Estimates, from a fitted model

ML-estimated heat of formation [eV/atom]:
Ca2NbRh4NO9, -1.79
EuCr2O4, -2.72
Ni3N2, 0.03
YTi2, -0.03
Rb3CoO3, -1.46
DyCu3.03Ga8.97, -0.27
Mn0.92Be0.08As0.968, -0.31
Gd3Y13O24, -3.91
ordered Cs1.8K0.2S, -1.29
Cu5Mo21S23, -0.65
Ga4O17, -0.86
AlSc3O, -1.58
Rb10Mn2Sn3Br8Cl18, -1.73
SrCe0.9Y0.1O2.975, -3.53
OSn2 (space group Pbca, No. 61), -0.83
Gd2As5, -0.90
Ce2CdS2O2, -2.68
K2NaYCl6, -2.43
Si0.98Sn0.02, -0.04
Na3GaH6, -0.18
Cs6CaC2O7, -1.93
PdCl3 (space group Pm-3m, No. 221), -0.53
Ag3IO3, -0.31
CaH4TeO6, -1.56